Learned estimates of DFT results for known or invented materials.

ML-r2SCAN+rVV10 shifted to the HSE06 gap gives NaTlAgCl3 (P21/m) a Abbe number of 21.9. ML-r²SCAN predicts that Ba3Ca7 (C2/m) has a reflectance (650 nm) of 68.9 %.